Surrogate-model predictions

[ML-r²SCAN+rVV10] tetragonal TaAs (103) on top of orthorhombic Ba₂ZnSb₂ (110) (remark: this method failed a lab check: work of separation): W_sep = 0.8 J m⁻²
[ML-r²SCAN+rVV10] tetragonal VNi₃ (101) on top of B20 PdGa (110): W_sep = 3.8 J m⁻²
[ML-r²SCAN+rVV10] monoclinic CuAl (001) on top of hexagonal Tb (101̄1): W_sep = 3.1 J m⁻²
[ML-r²SCAN+rVV10] orthorhombic IrGe (001) on top of cubic TiN (100): W_sep = 1.6 J m⁻²
[ML-r²SCAN+rVV10] orthorhombic NiSi (111) on top of fcc Pt (111): W_sep = 4.5 J m⁻²
[ML-r²SCAN+rVV10] orthorhombic BaTiO₃ (100) on top of tetragonal MnO₂ (100): W_sep = 1.3 J m⁻²
[ML-r²SCAN+rVV10] Li (110) deposited on Ga₂O₃ (010) (β-gallia type) (remark: this method failed a lab check: a work of adhesion's change between two substrates): W_sep = 3.1 J m⁻²
[ML-r²SCAN+rVV10] NaTl-type LiGa (100) on top of bcc Cs (100): W_sep = 0.5 J m⁻²
[ML-r²SCAN+rVV10] tetragonal AlGaAs₂ (112) [zincblende (110)] on top of orthorhombic LaScO₃ (001): W_sep = 1.7 J m⁻²
[ML-r²SCAN+rVV10] tetragonal TeO₂ (101) on top of α-Cr₂O₃ (0001): W_sep = 1.2 J m⁻²
[ML-r²SCAN+rVV10] hexagonal Pd₂Ge (112̄1) on top of body-centered tetragonal In (101): W_sep = 1.8 J m⁻²
[ML-r²SCAN+rVV10] F-43m CuCl(100) on Fm-3m ZrO2(110): W_sep = 0.9 J m⁻²
[ML-r²SCAN+rVV10] Fd-3m HfMo2(100) on Pna21 MgGeN2(010) (remark: this method failed a lab check: work of separation): W_sep = 3.7 J m⁻²
[ML-r²SCAN+rVV10] R-3m PtCoO2(0001) on P42/mnm TaO2(101): W_sep = 4.8 J m⁻²
[ML-r²SCAN+rVV10] Fd-3m ZnGa2O4(110) on P-62m SrP(10-10): W_sep = 1.8 J m⁻²
[ML-r²SCAN+rVV10] Pm-3m SrMg(111) on Fm-3m MgO(100) (remark: this method failed a lab check: work of separation): W_sep = 0.6 J m⁻²